# Properties predicted by machine learning

Calculations on Ca₃Ga₃SbSi₂O₁₄ (space group P321, no. 150) with ML-r2SCAN (remark: without LO-TO splitting) yield a highest phonon wavenumber at q = 0 (without LO–TO splitting) of 980 cm⁻¹. With ML-r2SCAN+rVV10, we obtain for Sn2GeRuS4 (space group Cmc21) (remark: without LO-TO splitting) a highest phonon wavenumber at q = 0 (without LO–TO splitting) of 371 cm⁻¹.